Ag20C14ClIrN2S [P-1, no. 2]
functional: ML-r2SCAN with spin–orbit coupling
energy separation of the spin-split valence bands: 0.0 meV

AgGaS2 [I4/mcm, no. 140]
functional: ML-r2SCAN
vibrational free energy F_vib at T = 600 K: -164 meV per atom